Rough figures, taken from calculations and perturbed at random

- rhombohedral LaAlO3 [R-3c], Ti diffusing interstitially, rhombohedral, q=+4: approximate HSE06 hybrid DFT (remark: In r2SCAN a form with the displaced host atom further from the guest, or the host further rearranged, lies up to 0.3 eV below the lowest compact form) ΔEm for 3D migration 2.51 eV
- hexagonal SiC [P63mc], Br diffusing interstitially, 4H, q=-1: approximate r2SCAN meta-GGA ΔEm for migration in the (0 0 1) plane 0.96 eV
- Si [Fd-3m], Cl migration by the interstitial mechanism, diamond-cubic, charge +1: approximate r2SCAN meta-GGA (remark: The program warned of excitonic_instability at the lowest form or on the highest hop, so an electronic state may not be the lowest; At the highest saddle the closed shell isn't the lowest electronic state) ΔEm for 3D migration 1.95 eV
- CaF2 [Fm-3m], Na migration by the interstitial mechanism, fluorite-type, charge +1: approximate r2SCAN meta-GGA ΔEm for 3D migration 2.14 eV
- monoclinic HfZrO4 [Pc], Ge diffusing interstitially, ordered ferroelectric, q=0: approximate r2SCAN meta-GGA migration energy (Em) parallel to [0 0 1] 1.17 eV
- cubic Y3Al5O12 [Ia-3d], diffusion of O-site S via O vacancies, garnet, q=+2: approximate HSE06 hybrid DFT ΔEm for 3D migration 2.19 eV
- cubic AlAs [F-43m], diffusion of Al-site Zr via Al vacancies, zinc-blende, q=-2: approximate HSE06 hybrid DFT ΔEm for 3D migration 1.61 eV
- Ti [P63/mmc], Sn migration by the vacancy mechanism, hcp, on Ti's site, paired with a vacancy of Ti: approximate r2SCAN meta-GGA ΔEm for migration in the (0 0 1) plane 1.28 eV
- monoclinic ZrO2 [P21/c], Co diffusing interstitially, monoclinic, q=+2, unpaired electrons: 1: approximate r2SCAN meta-GGA (remark: If the spin changes on the way, to 3 unpaired electrons, the barrier in r2SCAN could be as low as 2.90 eV; If the spin changes on the way, to 3 unpaired electrons, the barrier in HSE06 could be as low as 2.59 eV) migration energy (Em) parallel to [1 0 1] 3.27 eV
- SiGe [F-43m], Cr migration by the interstitial mechanism, ordered zinc-blende, charge +1, unpaired electrons: 5: approximate r2SCAN meta-GGA ΔEm for 3D migration 0.36 eV
- HfO2 [Pca21], La migration by the interstitial mechanism, polar orthorhombic, charge +3: approximate r2SCAN meta-GGA (remark: In r2SCAN a form with the displaced host atom further from the guest, or the host further rearranged, lies up to 0.3 eV below the lowest compact form; The r2SCAN search in 96 sites also met a path whose top is at only about 2.9 eV) migration energy (Em) parallel to [0 0 1] 3.27 eV
- tetragonal GeO2 [P42/mnm], Si diffusing interstitially, rutile, q=+2: approximate HSE06 hybrid DFT (remark: At the lowest form or the saddle a carrier is only weakly bound, and spreads over much of the supercell) migration energy (Em) parallel to [0 0 1] 1.69 eV
- cubic Rh [Fm-3m], diffusion of Rh-site Zr via Rh vacancies, fcc: approximate r2SCAN meta-GGA ΔEm for 3D migration 2.21 eV
- hexagonal AlN [P63mc], Si diffusing interstitially, wurtzite, q=0: approximate HSE06 hybrid DFT ΔEm for migration in the (0 0 1) plane 0.83 eV
- SiO2 [P3221], C migration by the vacancy mechanism, α-quartz, on O's site, paired with a vacancy of O, charge 0, unpaired electrons: 2: approximate r2SCAN meta-GGA (remark: The r2SCAN search in the smaller supercell gave a path whose top lies 0.2 eV above this path's highest saddle in that same cell) ΔEm for 3D migration 4.51 eV
- Al2O3 [R-3c], H migration by the interstitial mechanism, corundum, charge -1: approximate HSE06 hybrid DFT ΔEm for 3D migration 1.45 eV
- GaAs [F-43m], B migration by the vacancy mechanism, zinc-blende, on Ga's site, paired with a vacancy of Ga, charge -3: approximate r2SCAN meta-GGA ΔEm for 3D migration 3.3 eV
- GaSb [F-43m], Sc migration by the vacancy mechanism, zinc-blende, on Ga's site, paired with a vacancy of Ga, charge -3: approximate HSE06 hybrid DFT ΔEm for 3D migration 1.69 eV
- cubic Ge [Fd-3m], W diffusing interstitially, diamond-cubic, q=0: approximate HSE06 hybrid DFT (remark: At the highest saddle the closed shell isn't the lowest electronic state; If the spin changes on the way, to 2 unpaired electrons, the barrier in r2SCAN in the smaller cell could be as low as 0.76 eV; If the spin changes on the way, to 4 unpaired electrons, the barrier in r2SCAN in the smaller cell could be as low as 0.84 eV) ΔEm for 3D migration 1.48 eV
- cubic Cu2O [Pn-3m], Ni diffusing interstitially, cuprite, q=0: approximate r2SCAN meta-GGA (remark: At the highest saddle the closed shell isn't the lowest electronic state) ΔEm for 3D migration 0.54 eV
- tetragonal InGaAs2 [P-4m2], Co diffusing interstitially, ordered zinc-blende, q=+1, unpaired electrons: 2: approximate r2SCAN meta-GGA (remark: The search reached its limit of time before it had tried every likely hop, so a lower path is likelier than usual) ΔEm for migration in the (0 0 1) plane 0.38 eV
- hexagonal TaN [P-6m2], diffusion of Ta-site Al via Ta vacancies, WC-type: approximate r2SCAN meta-GGA (remark: 2 of the search's elastic bands or relaxations gave no result, which could hide a lower path) ΔEm for migration in the (0 0 1) plane 3.8 eV
- SnO [P4/nmm], Mg migration by the interstitial mechanism, tetragonal, charge +2: approximate r2SCAN meta-GGA (remark: r2SCAN's barrier changed by +0.50 eV from the smaller supercell to the larger, so it may not be converged in the cell's size) ΔEm for 3D migration 1.52 eV
- Pt [Fm-3m], Nb migration by the vacancy mechanism, fcc, on Pt's site, paired with a vacancy of Pt: approximate r2SCAN meta-GGA (remark: The lowest form has the vacancy as far from the guest as the definition allows, so they may repel, and be kept together only by the definition) ΔEm for 3D migration 2.23 eV
- Nb [Im-3m], Al migration by the vacancy mechanism, bcc, on Nb's site, paired with a vacancy of Nb: approximate r2SCAN meta-GGA ΔEm for 3D migration 0.72 eV